Machine-learning estimates, not calculations

| Crystal | Symmetry | System | Theory | Remark | Result |
|---|---|---|---|---|---|
| hexagonal La2O3 | - | nearest-neighbour configuration of one As atom in place of a host La atom and one Cl atom in an interstitial position | ML-HSE06 | shallow levels aren't counted | location of ε(-1/-3) above the valence band edge 3.95 eV |
| bulk 2H-WS2 | - | K on W's site next to interstitial Li | surrogate HSE06 | - | energy released by the reaction K_W(-1) + Li_i(+1) → K_W–Li_i(0) 0.92 eV |
| c-BN | - | single Cl atom replacing N with Na on the B sublattice as its nearest neighbour | surrogate HSE06 | - | binding energy, neutral complex from neutral partners 10.17 eV |
| diamond | - | N at a site normally held by C paired with a single Be interstitial at nearest-neighbour distance | ML-estimated HSE06 | - | binding energy associated with N_C(-1) + Be_i(0) → N_C–Be_i(-1) 2.48 eV |
| SnO2 | P42/mnm | diffusing Pd interstitials, q = +1, rutile | surrogate HSE06 | - | rate-limiting migration barrier 0.36 eV |
| SnO | - | As on the O site paired with a O vacancy with charge +1, tetragonal | ML-estimated r2SCAN | - | migration barrier 1.78 eV |
| cuprite Cu2O | - | single Y atom replacing Cu in the first coordination shell of the Ag_Cu substitutional defect | estimated HSE06 | - | binding energy of the pair in charge state 0 0.22 eV |
| baddeleyite-type HfO2 | - | nearest-neighbour configuration of the In_Hf substitutional defect and the V_Hf defect | ML-predicted HSE06 | shallow levels aren't counted | energy of the -3/-5 transition below the conduction band bottom 3.25 eV |
| 4H-CSi | P6_3mc | defect pair of zirconium substituting for silicon and vanadium substituting for silicon | estimated hybrid DFT (HSE06) | shallow levels aren't counted | (0/-) charge transition level above the VBM 2.04 eV |
| HfSiO4 | I41/amd | Si_Hf substitution next to Sr at a Si site | estimated HSE06 | shallow levels aren't counted | +2/+1 level, VBM-referenced 0.68 eV |
| zircon, ZrSiO4 | - | complex of substitutional lanthanum on the silicon sublattice and a hydrogen interstitial | surrogate HSE06 | - | binding energy in the neutral charge state 5.38 eV |
| InGaZnO4 | P2/m | H at an interstitial site and one Li atom in place of a host Ga atom side by side, an ordered alloy | ML-predicted HSE06 | - | complex binding energy for total charge +1 0.82 eV |
| Si | - | interstitial Pd atoms [+1], diamond-cubic | surrogate r2SCAN | - | migration barrier 0.29 eV |
| zinc-blende InP | - | Si atom occupying an In site beside substitutional La on the In sublattice | surrogate HSE06 | - | neutral complex dissociation energy 0.15 eV |
| wurtzite GaN | P63mc | As_N-P_Ga complex | ML-estimated HSE06 | shallow levels aren't counted | transition level above valence band (+2/0) 2.7 eV |
| bixbyite In2O3 | - | Ca_In-La_In pair | surrogate HSE06 | - | equilibrium binding energy at mid-gap 0.04 eV |
| wurtzite BeO | - | Ga(i) in the +1 charge state | estimated r2SCAN | - | long-range migration barrier 0.88 eV |
| bulk 2H-WSe2 | - | substitutional Cl on the Se site paired with the Al-on-W substitution at nearest-neighbour distance | ML-HSE06 | shallow levels aren't counted | transition level above valence band (-1/-2) 0.62 eV |
| rock-salt MgO | - | N on O's site next to interstitial Co | estimated HSE06 | shallow levels aren't counted | transition level above valence band (+3/+2) 0.24 eV |
| zinc-blende gallium phosphide | - | pair made of a vanadium interstitial and Hf substituting for Ga | ML-predicted HSE06 | shallow levels aren't counted | transition level above valence band (+1/0) 2.06 eV |
| θ-Al2O3 | - | Fe interstitial in the 0 charge state | surrogate HSE06 | - | energy barrier for diffusion (excluding formation) 0.14 eV |
| wurtzite AlN | P63mc | complex of Y replacing an Al atom and an extra, interstitial C atom | ML-HSE06 | - | association energy for Y_Al(0) + C_i(0) → Y_Al–C_i(0) 0.54 eV |
| zinc-blende GaAs | F-43m | Co atom at an interstitial site paired with a Cr interstitial | surrogate HSE06 | shallow levels aren't counted | transition level above valence band (+2/+1) 0.56 eV |
| wurtzite ZnO | - | Sn_Zn-Sr_Zn pair | surrogate HSE06 | - | stabilization energy of the pair in Sn_Zn(+1) + Sr_Zn(0) → Sn_Zn–Sr_Zn(+1) -0.03 eV |